Properties predicted by machine learning:

formula & symmetry & functional & vibrational free energy (200 K) [meV/atom] \\
\hline
Ga3LiAs2Se2 & P-4m2 & ML-r2SCAN & 13.3 \\
Mn3Cr2Si3O12 & Ia-3d & ML-r2SCAN+U & 75.4 \\
Sc2Sr3Te6 & I4/mmm & ML-r2SCAN+U & -19.6 \\
Mo3VTe8 & P-6m2 & ML-r2SCAN+rVV10 & 3.0 \\